Estimates from a network trained on simulations for possibly hypothetical materials:

Task: estimate the ML-r²SCAN+rVV10 result for As-Te-Sb-Lu glass (34 at.% Te, 11 at.% Sb and 5 at.% Lu, balance As) (remark: a learned potential made the glass).
Answer: formation energy per atom 0.01 eV/atom

Q: What does ML-r²SCAN+rVV10 give for Ge-S-As glass (26 at.% S and 23 at.% As, balance Ge) (remark: a learned potential made the glass)?
A: The formation energy per atom is -0.02 eV/atom.

Task: estimate the ML-r2SCAN result for non-crystalline La-Ti (44 at.% Ti, balance La) (remark: a learned potential made the glass).
Answer: formation energy per atom 0.22 eV/atom

Q: What does ML-r²SCAN+rVV10 give for boron potassium indium aluminum oxide glass (K/(B+K+In+Al) = 0.31, In/(B+K+In+Al) = 0.18, Al/(B+K+In+Al) = 0.09) (remark: a learned potential made the glass)?
A: The formation energy per atom is -2.40 eV/atom.

Q: What does ML-r²SCAN+rVV10 give for amorphous Zn45Ga32Sn20In3 oxide (remark: a learned potential made the glass)?
A: The formation energy per atom is -1.76 eV/atom.

Task: estimate the ML-r²SCAN+rVV10 result for zirconium hafnium yttrium titanium oxide glass (Hf/(Zr+Hf+Y+Ti) = 0.3, Y/(Zr+Hf+Y+Ti) = 0.27, Ti/(Zr+Hf+Y+Ti) = 0.07) (remark: a learned potential made the glass).
Answer: formation energy per atom -3.74 eV/atom

Task: estimate the ML-r²SCAN+rVV10 result for AlLiON glass (30.6 at.% Al, 17.2 at.% Li, 47.5 at.% O and 4.7 at.% N) (remark: a learned potential made the glass).
Answer: formation energy per atom -2.82 eV/atom

Task: estimate the ML-r2SCAN result for non-crystalline Co-Pt-Ge (24 at.% Pt and 20 at.% Ge, balance Co) (remark: a learned potential made the glass).
Answer: formation energy per atom -0.04 eV/atom

Q: What does ML-r²SCAN+rVV10 give for amorphous Si67B27Lu6 oxide (remark: a learned potential made the glass)?
A: The formation energy per atom is -2.90 eV/atom.

Task: estimate the ML-r2SCAN result for non-crystalline Fe-P-B (17 at.% P and 5 at.% B, balance Fe) (remark: a learned potential made the glass).
Answer: formation energy per atom -0.08 eV/atom

Task: estimate the ML-r²SCAN+rVV10 result for Se-Si-Sb glass (29 at.% Si and 14 at.% Sb, balance Se) (remark: a learned potential made the glass).
Answer: formation energy per atom -0.29 eV/atom

Q: What does ML-r²SCAN+rVV10 give for aluminum germanium tantalum lanthanum oxide glass (Ge/(Al+Ge+Ta+La) = 0.25, Ta/(Al+Ge+Ta+La) = 0.2, La/(Al+Ge+Ta+La) = 0.07) (remark: a learned potential made the glass)?
A: The formation energy per atom is -2.82 eV/atom.

Task: estimate the ML-r²SCAN+rVV10 result for silicon lead aluminum oxide glass (Pb/(Si+Pb+Al) = 0.24, Al/(Si+Pb+Al) = 0.17) (remark: a learned potential made the glass).
Answer: formation energy per atom -2.73 eV/atom

Q: What does ML-r²SCAN+rVV10 give for Se-Ge-Te glass (14 at.% Ge and 8 at.% Te, balance Se) (remark: a learned potential made the glass)?
A: The formation energy per atom is -0.03 eV/atom.

Q: What does ML-r²SCAN+rVV10 give for amorphous Si51Li49 oxynitride with 47% N (remark: a learned potential made the glass)?
A: The formation energy per atom is -1.97 eV/atom.

Q: What does ML-r²SCAN+rVV10 give for titanium magnesium oxide glass (Ti$_{0.85}$Mg$_{0.15}$O$_{1.85}$) (remark: a learned potential made the glass)?
A: The formation energy per atom is -3.27 eV/atom.